{"compound": "Al2O3 with a crystalline TaHfN2 metal gate, interfacial oxygen 4.5 nm⁻²", "method": "ML-DFT (r2SCAN)", "remark": "a learned potential made the glass", "unrelaxed work of separation [J m⁻²]": 4.53}
{"compound": "HfSiO4 with a Sb3Sc metal gate", "method": "ML-DFT (r2SCAN)", "remark": "a learned potential made the glass", "unrelaxed work of separation [J m⁻²]": 1.02}
{"compound": "Cr3Pb on amorphous Al2O3", "method": "ML-DFT (r2SCAN)", "remark": "a learned potential made the glass", "unrelaxed work of separation [J m⁻²]": 0.40}
{"compound": "Al2O3 with a ReTi metal gate", "method": "ML-DFT (r2SCAN)", "remark": "a learned potential made the glass", "unrelaxed work of separation [J m⁻²]": 3.35}
{"compound": "SiO2 with a largely disordered CaPt metal gate", "method": "ML-DFT (r2SCAN)", "remark": "a learned potential made the glass", "unrelaxed work of separation [J m⁻²]": 2.74}
{"compound": "HfO2 with a Ti3Fe metal gate, interfacial oxygen 2 nm⁻²", "method": "ML-DFT (r2SCAN)", "remark": "a learned potential made the glass", "unrelaxed work of separation [J m⁻²]": 3.92}
{"compound": "Al2O3 with a crystalline Ti3Nb metal gate", "method": "ML-DFT (r2SCAN)", "remark": "a learned potential made the glass", "unrelaxed work of separation [J m⁻²]": 4.22}
{"compound": "ZrO2 with a Sc3Be metal gate, interfacial oxygen 7 nm⁻²", "method": "ML-DFT (r2SCAN)", "remark": "a learned potential made the glass", "unrelaxed work of separation [J m⁻²]": 3.95}
{"compound": "HfO2 with a HfY metal gate", "method": "ML-DFT (r2SCAN)", "remark": "a learned potential made the glass", "unrelaxed work of separation [J m⁻²]": 3.65}
{"compound": "crystalline V3W on amorphous Al2O3", "method": "ML-DFT (r2SCAN)", "remark": "a learned potential made the glass", "unrelaxed work of separation [J m⁻²]": 3.40}
{"compound": "RuSn on amorphous ZrO2", "method": "ML-DFT (r2SCAN)", "remark": "a learned potential made the glass", "unrelaxed work of separation [J m⁻²]": 0.34}
{"compound": "crystalline BeCr on amorphous Al2O3", "method": "ML-DFT (r2SCAN)", "remark": "a learned potential made the glass", "unrelaxed work of separation [J m⁻²]": 2.57}
{"compound": "SiO2 with a FeRu metal gate", "method": "ML-DFT (r2SCAN)", "remark": "a learned potential made the glass", "unrelaxed work of separation [J m⁻²]": 0.94}
{"compound": "SiO2 with a CaOs metal gate", "method": "ML-DFT (r2SCAN)", "remark": "a learned potential made the glass", "unrelaxed work of separation [J m⁻²]": 2.15}
{"compound": "CuTa on amorphous HfO2 with 4.5 O/nm² between them", "method": "ML-DFT (r2SCAN)", "remark": "a learned potential made the glass", "unrelaxed work of separation [J m⁻²]": 3.25}
{"compound": "ZrO2 with a crystalline Pd3LaN4 metal gate, interfacial oxygen 4.5 nm⁻²", "method": "ML-DFT (r2SCAN)", "remark": "a learned potential made the glass", "unrelaxed work of separation [J m⁻²]": 3.29}
{"compound": "Al2O3 with a crystalline Hf3WC4 metal gate", "method": "ML-DFT (r2SCAN)", "remark": "a learned potential made the glass", "unrelaxed work of separation [J m⁻²]": 1.46}
{"compound": "HfO2 with a crystalline TaWN2 metal gate", "method": "ML-DFT (r2SCAN)", "remark": "a learned potential made the glass", "unrelaxed work of separation [J m⁻²]": 1.36}
{"compound": "SiO2 with a crystalline Cr3Hf metal gate", "method": "ML-DFT (r2SCAN)", "remark": "a learned potential made the glass", "unrelaxed work of separation [J m⁻²]": 2.91}
{"compound": "HfO2 with a Hf3Bi metal gate", "method": "ML-DFT (r2SCAN)", "remark": "a learned potential made the glass", "unrelaxed work of separation [J m⁻²]": 2.29}
{"compound": "ZrO2 with a Tl3Zr metal gate, interfacial oxygen 4.5 nm⁻²", "method": "ML-DFT (r2SCAN)", "remark": "a learned potential made the glass", "unrelaxed work of separation [J m⁻²]": 3.12}
{"compound": "SiO2 with a Tc3Ti metal gate", "method": "ML-DFT (r2SCAN)", "remark": "a learned potential made the glass", "unrelaxed work of separation [J m⁻²]": 1.95}
{"compound": "SiO2 with an Ag3Hf metal gate", "method": "ML-DFT (r2SCAN)", "remark": "a learned potential made the glass", "unrelaxed work of separation [J m⁻²]": 0.39}
{"compound": "SiO2 with a Cu3Tl metal gate", "method": "ML-DFT (r2SCAN)", "remark": "a learned potential made the glass", "unrelaxed work of separation [J m⁻²]": 0.09}
{"compound": "ZrO2 with an Os3Sr metal gate", "method": "ML-DFT (r2SCAN)", "remark": "a learned potential made the glass", "unrelaxed work of separation [J m⁻²]": 2.34}
{"compound": "SiO2 with a Bi3Sr metal gate", "method": "ML-DFT (r2SCAN)", "remark": "a learned potential made the glass", "unrelaxed work of separation [J m⁻²]": 0.88}
{"compound": "Al2O3 with a crystalline CuTc metal gate", "method": "ML-DFT (r2SCAN)", "remark": "a learned potential made the glass", "unrelaxed work of separation [J m⁻²]": 1.52}
{"compound": "HfO2 with a crystalline ZnPt metal gate", "method": "ML-DFT (r2SCAN)", "remark": "a learned potential made the glass", "unrelaxed work of separation [J m⁻²]": 1.39}
{"compound": "HfSiO4 with a La3Mg metal gate", "method": "ML-DFT (r2SCAN)", "remark": "a learned potential made the glass", "unrelaxed work of separation [J m⁻²]": 2.61}
{"compound": "Sc3Fe on amorphous HfO2 with 4.5 O/nm² between them", "method": "ML-DFT (r2SCAN)", "remark": "a learned potential made the glass", "unrelaxed work of separation [J m⁻²]": 3.80}
{"compound": "Al2O3 with a HfAg metal gate", "method": "ML-DFT (r2SCAN)", "remark": "a learned potential made the glass", "unrelaxed work of separation [J m⁻²]": 1.51}
{"compound": "Al2O3 with a BaRu metal gate", "method": "ML-DFT (r2SCAN)", "remark": "a learned potential made the glass", "unrelaxed work of separation [J m⁻²]": 1.80}